Machine-learning estimates (not calculations).

orthorhombic Hg2CdTe2S [Imm2, orthorhombic]
functional: ML-HSE06
estimated E_gap: 0.46 eV